Properties predicted by machine learning (not calculations):

[ML-r2SCAN on a learned potential's paths] Mo3Mg2 in R-3m, Mg migration by the interstitial mechanism, path: the easiest: migration barrier = 0.18 eV